Predictions of a model fitted to DFT for possibly hypothetical materials

Li2Mg2MnZn6Hg3Te2 (I-4) was studied in ML-r2SCAN meta-GGA, where its α$_V$/3 at room temperature equals 21.9 10⁻⁶/K.
Within ML-r²SCAN, quasi-harmonic to first order, Zr$_3$Re$_{14}$CN$_{28}$ (P$\bar{6}$m2, hexagonal) is found to have a r2SCAN-calculated average linear thermal expansivity at room temperature of 4.2 10⁻⁶/K.
LaZn$_3$S$_4$ (Pm$\bar{3}$n, cubic) was studied in ML-r²SCAN, quasi-harmonic to first order, where its r2SCAN-calculated average linear thermal expansivity at room temperature equals 12.7 10⁻⁶/K.
BaRu$_2$C$_2$ (C2/m, monoclinic) was studied in ML-r²SCAN, quasi-harmonic to first order, where its r2SCAN-calculated average linear thermal expansivity at room temperature equals 7.1 10⁻⁶/K.
Within ML-r²SCAN, quasi-harmonic to first order, MnZnB (Cmcm, orthorhombic) is found to have a r2SCAN-calculated average linear thermal expansivity at room temperature of 14.9 10⁻⁶/K.
Within ML-r²SCAN+rVV10, quasi-harmonic to first order, PuO$_2$ (P4$_2$/mbc, tetragonal) is found to have a r2SCAN-calculated average linear thermal expansivity at room temperature of 8.0 10⁻⁶/K.
Within ML-r²SCAN, quasi-harmonic to first order, Ti$_6$Fe$_7$Sb$_2$ (P$\bar{4}$m2, tetragonal) is found to have a r2SCAN-calculated average linear thermal expansivity at room temperature of 9.4 10⁻⁶/K.
Zr$_6$Ta$_2$Ni$_3$Ge$_9$ (P$\bar{3}$1m, trigonal) was studied in ML-r²SCAN, quasi-harmonic to first order, where its r2SCAN-calculated average linear thermal expansivity at room temperature equals 9.5 10⁻⁶/K.
MoB (I4$_1$/amd, tetragonal) was studied in ML-r2SCAN meta-GGA, where its α$_V$/3 at room temperature equals 5.5 10⁻⁶/K.
Within ML-r²SCAN, quasi-harmonic to first order, RuCo10B3 (Fm-3m) is found to have a r2SCAN-calculated average linear thermal expansivity at room temperature of 10.5 10⁻⁶/K.
Ni$_3$Ir$_4$S$_6$O$_{27}$ (P6$_3$mc, hexagonal) was studied in ML-r²SCAN, quasi-harmonic to first order, where its r2SCAN-calculated average linear thermal expansivity at room temperature equals 6.9 10⁻⁶/K.
Mn$_3$Ga$_9$Sn (P6$_3$/mmc, hexagonal) was studied in ML-r2SCAN meta-GGA, where its α$_V$/3 at room temperature equals 19.3 10⁻⁶/K.